Estimates, from a fitted model

For each compound: ML-estimated refractive index; ML-estimated formation enthalpy [eV atom⁻¹]
As3Ba5IO12 is 1.8 -2.59
Cd0.31Sr0.38Ca0.031Ba0.279F2 is 1.5 -3.61
Cu3F8H12O9Te2 is 1.6 -1.30
Tl2Mn2(TeO4)3 is 2.0 -1.37
CaMo2Na2O8 is 1.8 -2.39
Rb2Ca2C3O9 is 1.6 -2.32
CrCsO2 is 2.0 -2.07
Al0.79Ga0.21N is 2.1 -1.46
P42/mnm Ge0.2Si0.8O2 is 1.8 -2.84
P213 Mg2Mo3Na2O12 is 1.8 -2.32
F6IrPt is 2.0 -1.38
R-3 Re0.98Fe0.01Sn0.9312Ti0.0388Sc0.04B2O6 is 2.1 -2.10
Ba0.3864Pb0.1656Cd0.273Sr0.175F2 is 1.6 -3.37
NH4FeF3 is 1.5 -1.44
BiGdO12V3Yb is 2.1 -2.77
Al0.7Y0.3N is 2.3 -1.65
Ca2Tl2S3O12 is 1.7 -2.02
Ni2O8Si2Ti is 2.0 -2.55
KZn8RhSe2S8 is 2.4 -0.93
As2BeGe is 3.4 -0.21
P63mc Mg0.0263Ni0.0088Zr0.035Ga0.93N is 2.4 -0.74
B3IS8Si2 is 2.1 -0.64
AlGe2NaO6 is 1.7 -2.42
Fe2GeH6O7 is 1.7 -1.31
ClO2Rb is 1.6 -0.83
Ge2O6SrZn is 1.8 -2.27
AlBa3H9 is 2.0 -0.53
Cd3Gd2Ge3O12 is 1.9 -2.29
AsBiF8 is 1.5 -2.26
CuGa0.93In0.07Se2 is 2.9 -0.58
Cd0.38Sr0.2635Mg0.0465Ba0.31F2 is 1.5 -3.48
BaO6TeZr is 1.8 -2.63